Crystal, Space group, Functional, Density of states at the Fermi energy [per eV per atom]
Tc3Ge4, C2/m, ML-r2SCAN meta-GGA, 0.494